A machine-learned model estimated all of the following values to approximate the stated functional; they are not calculations or measurements. Some random noise has been added.

The estimated r2SCAN meta-GGA result for the segregation energy (minimum dopant energy over interface sites minus its energy within the semiconductor) of the VSi$_2$/Ge(110) heterointerface hosting Te on the Ge sublattice (remark: an idealized interface) is -2.59 eV.
Using estimated r2SCAN meta-GGA, we find that the bulk-to-interface segregation energy for an interstitial Pd atom at the Si(111) face beneath a layer of Pt$_2$Ga$_3$ (remark: an idealized interface) is about -1.21 eV.
Within estimated r2SCAN meta-GGA, the best-site segregation energy for an extra Cr atom between lattice sites located at the Ge(001)/Er$_5$Si$_3$ (Mn5Si3 type) boundary (remark: an idealized interface) comes to -3.33 eV.
Entry for the O interstitial located at the Si(110)/Sr boundary (remark: an idealized interface): estimated r2SCAN meta-GGA segregation energy = -2.7 eV.
The table lists the estimated r2SCAN meta-GGA energy of segregation (dopant at the optimal interface site minus dopant in the semiconductor) for a substitutional Bi atom at the interface of Si(110) with an overlayer of YAu (remark: an idealized interface) as -2.0 eV.
For the segregation energy (final minus initial energy as the dopant leaves the semiconductor interior for the best interface site) for the HfOs/Si(110) heterointerface hosting substitutional B (remark: an idealized interface), the estimated r2SCAN meta-GGA value is about -1.20 eV.
Next is an interface between Sc$_3$RuC$_4$ and Si(110) containing B on a host lattice site (remark: an idealized interface), where estimated r2SCAN meta-GGA puts the interface segregation energy at -0.5 eV.
Density functional theory with estimated r2SCAN meta-GGA puts the bulk-to-interface transfer energy (dopant energy at the best interface site minus that in the semiconductor) for Ni at an interstitial site in the interfacial region of a-Zr$_{0.9}$Y$_{0.1}$O$_{1.95}$/Si(001) (remark: an idealized interface; a learned potential made the glass) at -0.6 eV.
The estimated r2SCAN meta-GGA prediction for the interfacial segregation energy (energy at the preferred interface site, taking the semiconductor interior as zero) of interstitial Ni where GdSi$_2$ (ThSi2 type) meets Si(110) (remark: an idealized interface) is about -2.17 eV.
The predicted minimum segregation energy (interface minus semiconductor interior, at the most favourable site) for an extra N atom between lattice sites at the boundary between SiGe(001) and a film of Hf$_2$Si (CuAl2 type) (remark: an idealized interface), using estimated r2SCAN meta-GGA, is -3.1 eV.
